NbTiZn2O5N (space group No. 61), (101)-oriented surface by ML-r2SCAN → surface energy 1.08 J/m²
La0.55Hf0.4Si0.05O1.725 glass by ML-r2SCAN+rVV10 (remark: a learned potential made the glass) → density 7.26 g/cm³
Ag2Te4S3Cl2 (space group No. 11) by ML-r2SCAN+rVV10 → estimated band gap 0.88 eV
CdRbAsO4 (space group No. 11) by ML-r2SCAN (remark: without LO-TO splitting) → top optical phonon 855 cm⁻¹
RhPtSb6 (space group C2/m) by ML-r2SCAN+rVV10 → energy of formation -0.36 eV per atom
BaWO4(101) with a hexagonal La(0001) overlayer by ML-r2SCAN+rVV10 with HSE06 band edges (remark: this method failed a lab check) → electron barrier 0.74 eV
Zn4RuGa (space group No. 140) by ML-r2SCAN+rVV10 → bulk modulus 123 GPa
Al2Mn2Ca4O11 (space group No. 69) by ML-r2SCAN+U → mean electron mass 0.59 electron masses
TlSF (space group No. 129), F antisite on the S site by ML-HSE06 (remark: further charges may be stable) → transition level above valence band (+1/0) 1.24 eV
CsAsBr4 (space group No. 2) by ML-HSE06 → estimated band gap 3.47 eV
a-Sc0.8Si0.2O1.16N0.29/GaSb by ML-r2SCAN with hybrid band edges (remark: a learned potential made the glass; this method failed a lab check) → electron barrier 2.20 eV
MoO3(100) with a TaSi2(10-10) overlayer by ML-r2SCAN+rVV10 with HSE06 band edges (remark: this method failed a lab check) → electron barrier 0.22 eV
Tc3Se4F (space group No. 2), (10-1)-oriented surface by ML-r2SCAN+rVV10 → ionization potential 5.69 eV
Ge0.29P0.34Se0.18S0.19 glass by ML-r2SCAN with HSE06's shift (remark: a learned potential made the glass; this method failed a lab check) → estimated Tauc gap 1.15 eV
Ti2Mo2C3 (space group Cmmm), (021) surface by ML-RPBE → adsorption energy of OH by RPBE -1.06 eV
film of SrN2O6(100) on CaMoO4(001) by ML-r2SCAN+rVV10 with HSE06 band edges → valence offset (film less substrate) -0.58 eV